Rough figures, taken from calculations and perturbed at random.

The approximate r²SCAN+rVV10 with HSE06 band edges value of the hole barrier from the lower sheet into the upper for a bilayer with MgPSe3 on top of SnS (remark: this method failed a lab check: barrier for holes) is about 2.1 eV.
With approximate r²SCAN+rVV10 with HSE06 band edges, the hole barrier from the lower sheet into the upper for In2Se3-tet on PbBi2Te4 (remark: this method failed a lab check: barrier for holes) is -0.4 eV.
In the case of a bilayer with PtSeS on top of PbFI (remark: this method failed a lab check: barrier for holes), the hole barrier from the lower sheet into the upper from approximate r²SCAN+rVV10 with HSE06 band edges is -0.16 eV.
Modelling a bilayer with MoSe2 on top of HfS2 (remark: this method failed a lab check: barrier for holes) with approximate r²SCAN+rVV10 with HSE06 band edges, one finds that the hole barrier from the lower sheet into the upper is about -1.1 eV.
The approximate r²SCAN+rVV10 with HSE06 band edges functional places the hole barrier from the lower sheet into the upper for a bilayer with MoxW1−xSe2 (x = 0.25) on top of WTeS (remark: this method failed a lab check: barrier for holes) at -1.06 eV.
